ML estimates for known or invented materials (not calculations):

[ML-r²SCAN with HSE06 band edges] Be2Ge2AsP3 (C2), O on P's site, in the growth that favours it most (remark: further charges may be stable): formation energy with Fermi level at valence band top (charge -1) = 4.51 eV
[ML-r²SCAN+rVV10 with HSE06 band edges] magnesium selenide (P63mc), Se vacancy (VSe), in the growth limit that most favours this defect (remark: further charges may be stable): formation energy with Fermi level at valence band top (charge -1) = 5.65 eV
[ML-r²SCAN+rVV10 with HSE06 band edges] Ta6O13(TeO3)2 (P63/m), F on Te's site, in the growth that favours it most (remark: further charges may be stable): formation energy with Fermi level at valence band top (charge -1) = 4.73 eV
[ML-r²SCAN with HSE06 band edges] Ca5Ga2As6 (Pbam), Ru-on-As substitution (RuAs), in the growth limit that most favours this defect (remark: further charges may be stable): formation energy with Fermi level at valence band top (charge -1) = 2.47 eV
[ML-r²SCAN with HSE06 band edges] gallium tantalate (Pbcn), Ta-on-Ga antisite defect (TaGa), in the growth limit that most favours this defect (remark: further charges may be stable): formation energy with Fermi level at valence band top (charge -1) = 6.57 eV
[ML-r²SCAN with HSE06 band edges] Ca2VN3 (Cmce), Ni-on-vanadium substitution (Ni(V)), in the growth limit that most favours this defect (remark: further charges may be stable): formation energy with Fermi level at valence band top (charge -1) = 4.41 eV
[ML-r²SCAN+rVV10 with HSE06 band edges] Ba3Sr3Sb2N2 (P63/mmc), interstitial H, in the growth that favours it most (remark: further charges may be stable): formation energy with Fermi level at valence band top (charge -1) = 2.04 eV
[ML-r²SCAN+rVV10 with HSE06 band edges] HgIn4Sb4Te (R3m), Te vacancy (VTe), in the growth limit that most favours this defect (remark: further charges may be stable): formation energy with Fermi level at valence band top (charge -1) = 1.66 eV
[ML-r²SCAN with HSE06 band edges] Cd2(SO4)(OH)2 (C2/c), F on O's site, in the growth that favours it most (remark: further charges may be stable): formation energy with Fermi level at valence band top (charge -1) = 5.70 eV
[ML-r²SCAN with HSE06 band edges] lithium iodate (Pna21), O self-interstitial (O(i)), in the growth limit that most favours this defect (remark: further charges may be stable): formation energy with Fermi level at valence band top (charge -1) = 5.21 eV
[ML-r²SCAN with HSE06 band edges] MgZn2S3 (Imm2), Fe on Mg's site, in the growth that favours it most (remark: further charges may be stable): formation energy with Fermi level at valence band top (charge -1) = 3.54 eV
[ML-r²SCAN with HSE06 band edges] EuLuCuS3 (Cmcm), Te on S's site, in the growth that favours it most (remark: further charges may be stable): formation energy with Fermi level at valence band top (charge -1) = 2.83 eV
[ML-r²SCAN+rVV10 with HSE06 band edges] magnesium hexafluoroantimonate (P-1), O-on-F substitution (OF), in the growth limit that most favours this defect (remark: further charges may be stable): formation energy with Fermi level at valence band top (charge -1) = 6.49 eV
[ML-r²SCAN with HSE06 band edges] NdMoO4Cl (P-1), Cl on O's site, in the growth that favours it most (remark: further charges may be stable): formation energy with Fermi level at valence band top (charge -1) = 5.79 eV
[ML-r²SCAN+rVV10 with HSE06 band edges] BaLa2Te4 (Pnma), Ba-on-La antisite defect (BaLa), in the growth limit that most favours this defect (remark: further charges may be stable): formation energy with Fermi level at valence band top (charge -1) = 1.16 eV
[ML-r²SCAN+rVV10 with HSE06 band edges] AgMg2GaTe4 (I-42m), Li-on-Mg substitution (LiMg), in the growth limit that most favours this defect (remark: further charges may be stable): formation energy with Fermi level at valence band top (charge -1) = 1.16 eV
[ML-r²SCAN+rVV10 with HSE06 band edges] Rb2Li2PaS4 (C2/m), N-on-S substitution (NS), in the growth limit that most favours this defect (remark: further charges may be stable): formation energy with Fermi level at valence band top (charge -1) = 3.14 eV
[ML-r²SCAN with HSE06 band edges] CuCdGaS3 (Cm), Li-on-Cd substitution (LiCd), in the growth limit that most favours this defect (remark: further charges may be stable): formation energy with Fermi level at valence band top (charge -1) = 0.63 eV
[ML-r²SCAN with HSE06 band edges] CaSi(BO3)2 (R-3), Ti-on-B substitution (TiB), in the growth limit that most favours this defect (remark: further charges may be stable): formation energy with Fermi level at valence band top (charge -1) = 8.11 eV
[ML-r²SCAN with HSE06 band edges] Ga2SiSe (I-42d), Mg-on-Ga substitution (MgGa), in the growth limit that most favours this defect (remark: further charges may be stable): formation energy with Fermi level at valence band top (charge -1) = 2.54 eV
[ML-r²SCAN with HSE06 band edges] TiAs2S7 (C2/c), Ti-on-As antisite defect (TiAs), in the growth limit that most favours this defect (remark: further charges may be stable): formation energy with Fermi level at valence band top (charge -1) = 2.02 eV
[ML-r²SCAN with HSE06 band edges] Bi12SnO20 (I23), Cl on O's site, in the growth that favours it most (remark: further charges may be stable): formation energy with Fermi level at valence band top (charge -1) = 5.25 eV
[ML-r²SCAN+rVV10 with HSE06 band edges] Cu2CdSiTe4 (I-42m), Li on Cd's site, in the growth that favours it most (remark: further charges may be stable): formation energy with Fermi level at valence band top (charge -1) = 0.55 eV
[ML-r²SCAN+rVV10 with HSE06 band edges] CaHgSe2 (P-4m2), Se on Hg's site, in the growth that favours it most (remark: further charges may be stable): formation energy with Fermi level at valence band top (charge -1) = 2.84 eV
[ML-r²SCAN with HSE06 band edges] Cu3PSe3O (Cm), Cu vacancy, in the growth that favours it most (remark: further charges may be stable): formation energy with Fermi level at valence band top (charge -1) = 0.43 eV
[ML-r²SCAN with HSE06 band edges] BaCs6Ge2S8 (Pbcm), Cs on Ba's site, in the growth that favours it most (remark: further charges may be stable): formation energy with Fermi level at valence band top (charge -1) = 1.62 eV
[ML-r²SCAN+rVV10 with HSE06 band edges] PbCd2S3 (P-3m1), Fe on Pb's site, in the growth that favours it most (remark: further charges may be stable): formation energy with Fermi level at valence band top (charge -1) = 2.27 eV
[ML-r²SCAN with HSE06 band edges] NaCdGaF6 (P-31c), Na vacancy (VNa), in the growth limit that most favours this defect (remark: further charges may be stable): formation energy with Fermi level at valence band top (charge -1) = 3.83 eV
[ML-r²SCAN+rVV10 with HSE06 band edges] Sr3CaHg8S12 (Fddd), Y-on-Ca substitution (YCa), in the growth limit that most favours this defect (remark: further charges may be stable): formation energy with Fermi level at valence band top (charge -1) = 3.11 eV
[ML-r²SCAN with HSE06 band edges] boron phosphide (P63mc), Mg-on-P substitution (MgP), in the growth limit that most favours this defect (remark: further charges may be stable): formation energy with Fermi level at valence band top (charge -1) = 4.29 eV
[ML-r²SCAN with HSE06 band edges] Cu3PSe4 (Pmn21), F on Se's site, in the growth that favours it most (remark: further charges may be stable): formation energy with Fermi level at valence band top (charge -1) = 1.86 eV
[ML-r²SCAN with HSE06 band edges] Ga8SbAs7 (F-43m), N-on-Sb substitution (NSb), in the growth limit that most favours this defect (remark: further charges may be stable): formation energy with Fermi level at valence band top (charge -1) = 2.52 eV